{"compound": "TiN(001) on SnO2-ended BaSnO3(001) (cubic perovskite structure)", "method": "ML-r2SCAN+rVV10", "remark": "this method failed a lab check", "W_sep [J/m²]": 2.03}
{"compound": "MnP-structured NiGe(210)–Ru(0001) interface", "method": "ML-r2SCAN+rVV10", "remark": "this method failed a lab check", "W_sep [J/m²]": 3.40}